A fitted model's guesses (not simulated directly)

When Cs1 K1 Na1 O4 P1 in No. 198 is calculated with an ML model of an optimally tuned hybrid, the estimated VBM–CBM gap is 8.1 eV.